{"formula": "C5H8Cl2Se", "sg": "P-1", "xc": "ML-r²SCAN", "bandgap (r2SCAN, SOC not included) [eV]": 3.40}
{"formula": "SrSeO3", "sg": "P4_2/mbc", "xc": "ML-r²SCAN", "bandgap (r2SCAN, SOC not included) [eV]": 4.42}